Estimated by a model fitted to DFT

ML-r2SCAN+rVV10 run on tin sesquisulfide (101) covered by barium fluoride (111) finished: work of separation = 0.13 J/m²
ML-r2SCAN+rVV10 run on Pm-3n Cr3Si(100) on Cmmm Ta5B6(010) finished: work of separation = 6.28 J/m²
ML-r2SCAN+rVV10 run on polar orthorhombic zirconia(100) covered by cobalt monogermanide (100) (remark: this method failed a lab check: work of separation) finished: work of separation = 1.03 J/m²
ML-r2SCAN+rVV10 run on Pmmn Cu3Ge(001) on Pm-3m TiRu(111) finished: work of separation = 3.88 J/m²
ML-r2SCAN+rVV10 run on Fm-3m CrN(100) on Fm-3m GeTe(100) finished: work of separation = 0.82 J/m²
ML-r2SCAN+rVV10 run on P-6m2 WC(10-10) on I-42m V3S(110) finished: work of separation = 4.5 J/m²
ML-r2SCAN+rVV10 run on aluminum diboride (10-12) covered by PrCd(100) finished: work of separation = 3.09 J/m²
ML-r2SCAN+rVV10 run on titanium monoselenide (10-10) covered by V3Sb(100) finished: work of separation = 2 J/m²
ML-r2SCAN+rVV10 run on Pm-3m TaIr3(111) on P63/mmc Ti3SiC2(0001) finished: work of separation = 5.64 J/m²
ML-r2SCAN+rVV10 run on Pm(0001) covered by magnesium(0001) finished: work of separation = 1.6 J/m²
ML-r2SCAN+rVV10 run on copper(110) covered by Sc5Ge3(10-10) finished: work of separation = 2.94 J/m²
ML-r2SCAN+rVV10 run on I4/mmm MoSi2(001) on P42/m PdS(101) (remark: this method failed a lab check: work of separation) finished: work of separation = 2.07 J/m²
ML-r2SCAN+rVV10 run on Ti3O(0001) covered by TiTc(110) finished: work of separation = 4.89 J/m²
ML-r2SCAN+rVV10 run on potassium bismuthide (10-10) covered by LiAlGe(110) finished: work of separation = 0.42 J/m²
ML-r2SCAN+rVV10 run on P4/mmm NbRu(101) on P6/mmm YSi2(10-10) finished: work of separation = 3.44 J/m²
ML-r2SCAN+rVV10 run on Sr3P2O8(01-12) covered by cubic zinc sulfide (110) finished: work of separation = 1.11 J/m²
ML-r2SCAN+rVV10 run on Hf5Ge3(10-10) covered by cubic tantalum nitride (100) finished: work of separation = 3.48 J/m²
ML-r2SCAN+rVV10 run on Pm-3m LaB6(111) on Pm-3m LaSn3(111) finished: work of separation = 1.16 J/m²
ML-r2SCAN+rVV10 run on Fd-3m LaMg2(111) on P-3m1 PtSe2(0001) finished: work of separation = 2.08 J/m²
ML-r2SCAN+rVV10 run on hafnium(0001) bonded to ditungsten carbide (111) (remark: this method has passed no lab check, and failed one on pairs that react) finished: work of separation = 4.46 J/m²
ML-r2SCAN+rVV10 run on hafnium tritelluride (001) covered by titanium hydride (101) finished: work of separation = 0.83 J/m²
ML-r2SCAN+rVV10 run on nickel antimonide (10-11) covered by YPt3(100) finished: work of separation = 3.43 J/m²
ML-r2SCAN+rVV10 run on iridium(001) bonded to lanthanum scandate (010) (remark: this method failed a lab check: a work of adhesion's change between two substrates) finished: work of separation = 1.61 J/m²
ML-r2SCAN+rVV10 run on Fm-3m Co(100) on P63/mmc MoTe2(0001) (remark: this method failed a lab check: work of separation) finished: work of separation = 1.22 J/m²
ML-r2SCAN+rVV10 run on Pnma YAlO3(001) on Ia-3 Dy2O3(110) finished: work of separation = 2 J/m²
ML-r2SCAN+rVV10 run on strontium dialuminate (100) covered by IrGe(001) (remark: this method failed a lab check: work of separation) finished: work of separation = 0.85 J/m²
ML-r2SCAN+rVV10 run on silica(101) [P4_12_12] covered by tantalum dioxide (101) (remark: this method failed a lab check: work of separation) finished: work of separation = 2.75 J/m²
ML-r2SCAN+rVV10 run on palladium diselenide (001) covered by rhodium monotelluride (10-10) (remark: this method failed a lab check: work of separation) finished: work of separation = 0.42 J/m²
ML-r2SCAN+rVV10 run on platinum(001) bonded to molybdenum trioxide (100) (remark: this method failed a lab check: a work of adhesion's change between two substrates) finished: work of separation = 0.81 J/m²
ML-r2SCAN+rVV10 run on potassium sulfide (111) covered by zinc metasilicate (100) finished: work of separation = 1.19 J/m²
ML-r2SCAN+rVV10 run on P-3m1 HfTe2(0001) on P63/mmc WSe2(0001) (remark: this method failed a lab check: work of separation) finished: work of separation = 0.3 J/m²
ML-r2SCAN+rVV10 run on P63/mmc MnAs(10-10) on Im-3m W(110) finished: work of separation = 2.98 J/m²